At the ML-HSE06 level, Cd2Si7O16 in P-4b2, tetragonal (remark: without LO-TO splitting) shows a highest zone-center phonon frequency of 1227 cm-1. At the ML-r²SCAN+rVV10 with HSE06 band edges level, a P-for-Se substitution in TeSe5 in C2, monoclinic (remark: further charges may be stable) shows a transition level above valence band (0/-1) of 0.39 eV. At the ML-r²SCAN+rVV10 level, double-layer FrRe2O4F7 (remark: this method failed a lab check) shows a work of separation of 0.287 J/m². According to ML-HSE06, calcium chromium fluoride (CaCr2F10) in P6_3mc, hexagonal has a predicted band gap of 3.15 eV. At the ML-r2SCAN level, LaEuYCo3H12 in P-31c, trigonal shows a bulk modulus of 83 GPa. At the ML-r2SCAN level, a (111)-oriented surface of lithium beryllium iodide (Li6BeI8) in Fm-3m, cubic shows a surface energy of 0.10 J/m2. At the ML-RPBE level, a (011)-oriented surface of SiAsSe in Pbca, orthorhombic shows an adsorption energy of H by RPBE of 0.59 eV. According to ML-HSE06 + SOC, Zn0.75Mg0.25S0.3125Te0.6875/InP on CdS0.125Se0.875(110) (remark: this method failed a lab check) has an electron barrier from the first layer into the second of -0.72 eV.